trigonal B2 Co3 Pt1 Rh1 in P-3
functional: ML-r2SCAN
predicted band gap: 0.00 eV

Al2Fe3Cr(NO4)6 in P1
functional: ML-r2SCAN+U
effective mass of electrons: 30 m_e

non-crystalline Co<sub>0.65</sub>Fe<sub>0.23</sub>Y<sub>0.12</sub>
functional: ML-r2SCAN
remark: a learned potential made the glass
density: 7.67 g/cm³

orthorhombic magnesium zinc sulfide (MgZn<sub>2</sub>S<sub>3</sub>) in Imm2, F<sub>S</sub>
functional: ML-HSE06
remark: further charges may be stable
(0/−) acceptor level above the valence band: 2.98 eV

orthorhombic Li<sub>2</sub>NiO<sub>2</sub>
functional: ML-r2SCAN and HSE06
electronic dielectric constant: 3.71

monoclinic K-Li-Zn-Al compound KLiZn<sub>12</sub>Al<sub>2</sub> in C2
functional: ML-r2SCAN+rVV10
rigidity modulus: 35.3 GPa

rhombohedral Al1 Sb1 Te1 Zn1 in R3m, Fe<sub>i</sub>
functional: an ML model of the study of a defect (r2SCAN, against HSE06's band edges)
remark: further charges may be stable
defect formation energy E<sub>f</sub> (E<sub>F</sub> at midgap, most favorable chemical potentials): 2.44 eV

Se12H6O4·2H2O in P-1
functional: ML-r2SCAN+rVV10
effective mass of electrons: 1.50 m_e

Sr6ScAl(BO3)6 in R-3, Cl on O's site
functional: ML-HSE06
remark: further charges may be stable
(+/0) donor level above the valence band: 5.18 eV

cubic Cl1 Cs1 H2 S1 in I23
functional: ML-r2SCAN+rVV10
effective mass of electrons: 0.49 m_e

monoclinic strontium phosphide (SrP<sub>2</sub>) in P2<sub>1</sub>/c, S<sub>P</sub>
functional: ML-r2SCAN with HSE06 band edges
remark: further charges may be stable
(+/0) donor level above the valence band: 0.65 eV

tetragonal As2 La3 O9 Sc1 in I-42m
functional: ML-PBE0
remark: without LO-TO splitting
highest Γ-point phonon frequency: 749 cm-1

TaC (100)/Bi<sub>2</sub>TeO<sub>5</sub> (100) Schottky contact
functional: ML-r2SCAN+rVV10 with HSE06 band edges
remark: this method failed a lab check
n-type Schottky barrier: 0.22 eV

a-HfO<sub>2</sub>/Sn<sub>3</sub>Pt interface, with 2 O/nm² at the interface
functional: ML-r2SCAN
remark: a learned potential made the glass; this method failed a lab check
effective work function: 4.66 eV

monoclinic Ca-Rh-Zn compound Ca<sub>8</sub>RhZn<sub>2</sub> in C2/m
functional: ML-r2SCAN
unscreened plasma frequency: 2.64 eV

glassy Nb<sub>0.31</sub>Bi<sub>0.31</sub>Ti<sub>0.21</sub>Hf<sub>0.17</sub>O<sub>2</sub>
functional: ML-r2SCAN
remark: a learned potential made the glass
static dielectric constant: 26.3

glassy yttrium aluminum oxynitride (Y<sub>0.78</sub>Al<sub>0.22</sub>O<sub>0.879</sub>N<sub>0.414</sub>)
functional: ML-r2SCAN
remark: a learned potential made the glass
formation energy: -2.76 eV atom⁻¹

SrHfO<sub>3</sub> (010) on ScVO<sub>4</sub> (100)
functional: ML-r2SCAN+rVV10 with HSE06 band edges
VBO (film relative to the substrate): 0.84 eV

tetragonal Cr3 Cu1 Ga8 Mn5 V15 in I4/mmm
functional: ML-r2SCAN
ΔH<sub>f</sub>: -0.21 eV atom⁻¹

orthorhombic Ge1 O1 Se2 Sr1 in P2<sub>1</sub>2<sub>1</sub>2<sub>1</sub>
functional: ML-r2SCAN
electronic dielectric constant: 4.59

glassy I<sub>0.43</sub>Se<sub>0.26</sub>Ge<sub>0.19</sub>Sn<sub>0.12</sub>
functional: ML-r2SCAN+rVV10
remark: a learned potential made the glass
E: 18.8 GPa

rhombohedral Al-Ir-Os compound Al<sub>2</sub>Ir<sub>3</sub>Os<sub>3</sub> in R3m
functional: ML-PBEsol
rigidity modulus: 164 GPa

CaY2Be2Si2O10 in P21/c
functional: ML-HSE06
electronic dielectric constant: 3.09

tetragonal As2 N4 Sb1 Sn1 Ti8 in P4/nmm
functional: ML-r2SCAN
rigidity modulus: 44.2 GPa

AlP/Zn<sub>0.3125</sub>Cd<sub>0.6875</sub>S<sub>0.75</sub>Se<sub>0.25</sub> heterojunction on GaAs(001)
functional: ML-HSE06+SOC
remark: this method failed a lab check
VBO (first layer relative to the second layer): 0.43 eV

LaOF (100) on AlAs (110)
functional: ML-r2SCAN+rVV10 with HSE06 band edges
VBO (film relative to the substrate): -3.15 eV

orthorhombic niobium molybdenum oxide (Nb<sub>2</sub>Mo<sub>3</sub>O<sub>14</sub>) in Imm2, (101) surface plane
functional: ML-r2SCAN+rVV10
valence band maximum below the vacuum level: 7.95 eV

Zr4Mn6N11 in Cmmm, (110) surface
functional: ML-RPBE
E<sub>ads</sub> of OH (RPBE): -0.47 eV

monoclinic strontium lanthanum niobium oxide (Sr<sub>2</sub>LaNbO<sub>6</sub>) in C2/m
functional: ML-r2SCAN
electronic part of the relative permittivity at the r²SCAN level: 4.27

monoclinic potassium tin sulfide (K<sub>2</sub>Sn<sub>2</sub>S<sub>3</sub>) in C2/c
functional: ML-r2SCAN and r2SCAN+rVV10
static dielectric constant κ: 12.6

MnFe5 in Amm2, (013) surface
functional: ML-r2SCAN
specific surface energy: 2.16 J/m^2

Nd2MnNiBi2O8 in C2/c
functional: ML-r2SCAN+U+rVV10
bulk modulus B<sub>0</sub>: 103 GPa